{"compound": "AlBa2Se3Te5Tl3", "space_group": "Cccm", "method": "ML-r2SCAN+rVV10", "bulk modulus [GPa]": 27.7}